Sr3Ta2Nb8Ge3O33 (No. 2) was studied in ML-r2SCAN meta-GGA, where its ΔHf equals -2.8 eV atom⁻¹.
HfGaC (No. 129) was studied in ML-r2SCAN meta-GGA, where its room-temperature resistivity equals 20 μΩ-cm.
the junction between BaHf0.5Ti0.5O3 and CaHf0.25Ti0.75O3 on SrTiO3(001) was studied in an ML model of a dielectric-dependent hybrid with spin–orbit coupling (remark: this method failed a lab check), where its valence band lineup (first layer measured from the second layer) equals 0.0 eV.
Ti4CIn2P (No. 164) was studied in ML-r2SCAN meta-GGA, where its plasma frequency equals 3.0 eV.
Within ML-r2SCAN meta-GGA, amorphous Si16.7Ta8.5Al4.4Sc4.4O62N4 (remark: a learned potential made the glass) is found to have a formation energy per atom of -2.9 eV atom⁻¹.
Within ML-r2SCAN meta-GGA, TlCd(NO2)3 (C2) is found to have a direction-averaged coefficient of linear thermal expansion (CLTE) at 300 K of 22 ppm/K.
amorphous titanium-arsenic (72 at.% Ti and 28 at.% As) was studied in ML-r2SCAN+rVV10 (remark: a learned potential made the glass), where its mass density equals 5.0 g/cm³.
Within ML-HSE06 hybrid DFT, GdFe3(BO3)4 (No. 14) is found to have an electronic part of the relative permittivity (εel) of 3.9.
Ba2LaMg2Cu6As6 (No. 164) was studied in ML-HSE06 hybrid DFT, where its estimated bandgap energy equals 0.0 eV.
Y2InGaTe4 (No. 6) was studied in ML-r2SCAN+rVV10, where its mean κ_lat at 300 K with no phonon–isotope scattering (r2SCAN phonon BTE) equals 1.1 W/m-K.
Co(0001) on MoC(10−10) (tungsten carbide structure) was studied in ML-r2SCAN+rVV10 (remark: this method failed a lab check), where its W_sep equals 4.8 J/m2.
Within ML-r2SCAN meta-GGA, Zr6TiCu3Sb10 (No. 162) is found to have a plasma frequency of 3.0 eV.
Ag2ZrTeO6 (No. 2) was studied in ML-r2SCAN meta-GGA, where its bulk modulus B equals 131 GPa.
VPd2 deposited on GaN(0001) was studied in ML-r2SCAN with HSE06 band edges (remark: this method failed a lab check), where its n-type Schottky barrier height equals 1.0 eV.
S on O's site in In2O3 (Pbcn) was studied in ML-HSE06 hybrid DFT (remark: further charges may be stable), where its (0/-) level relative to the valence band maximum equals 3.3 eV.
The (110) surface of Ti2Ga5Cr (No. 65) was studied in ML-DFT (PBEsol), where its surface energy equals 1.6 J/m2.
In(PO3)3 (No. 9) was studied in ML-HSE06 hybrid DFT, where its electronic part of the relative permittivity (εel) equals 2.4.
Within ML-evGW0, AgMg2InS4 (No. 31) is found to have an estimated bandgap energy of 3.6 eV.
ScGaTe2Se (No. 147) was studied in ML-r2SCAN+rVV10, where its ΔHf equals -1.0 eV atom⁻¹.
Within ML-r2SCAN meta-GGA, Ba2Sr2Pt (No. 12) is found to have a room-temperature resistivity of 51 μΩ-cm.
Within ML-r2SCAN+rVV10, CsCaPSe4 (No. 11) is found to have a modulus of rigidity of 9 GPa.
The (210) surface of Ni2CuSn (No. 225) was studied in ML-r2SCAN+rVV10, where its electron work function equals 4.6 eV.
Within ML-HSE06 with spin–orbit coupling, the junction between GaAs0.25Sb0.75 and InAs0.25P0.75 on AlSb(001) (remark: this method failed a lab check) is found to have a valence band lineup (first layer measured from the second layer) of 0.6 eV.
Within ML-r2SCAN+U, TaVSi2O6 (No. 4) is found to have a CBM effective mass of 4 mₑ.
Within ML-r2SCAN meta-GGA, Sr2Pd2Sn3 (No. 12) is found to have an estimated bandgap energy of 0.0 eV.
a solid solution of zinc in gold at a temperature of 800 K was studied in ML-r2SCAN meta-GGA, where its free energy of solute segregation to grain boundaries equals -0.2 eV.
Within ML-r2SCAN+U, Ta2Cr2NiPdO10 (No. 65) is found to have a modulus of rigidity of 94 GPa.
Within ML-PBEsol with spin–orbit coupling, Rh2AuB2 (No. 139) is found to have a room-temperature resistivity of 10 μΩ-cm.
The (111) surface of CdZnSb2 (No. 14) was studied in ML-r2SCAN meta-GGA, where its surface energy equals 0.4 J/m2.
An aluminum-on-sulfur antisite defect in AuAlS2 (No. 122) was studied in ML-HSE06 hybrid DFT (remark: further charges may be stable), where its (+/0) level relative to the valence band maximum equals 1.2 eV.
Within ML-HSE06 with spin–orbit coupling, the junction between InAs and In0.125Al0.3125Ga0.5625As0.1875Sb0.8125 on InP(001) (remark: this method failed a lab check) is found to have a conduction band lineup (second layer measured from the first layer) of 1.1 eV.
Within ML-r2SCAN+rVV10, K2Rb2Se2O3 (No. 1) is found to have a modulus of rigidity of 9 GPa.